Predictions of a model fitted to DFT for real and hypothetical materials

I4/mmm Ba4Sb2O(001) on P42/mnm SnO2(100) by ML-r2SCAN+rVV10 with HSE06 band edges -> valence offset (film less substrate) 3.5 eV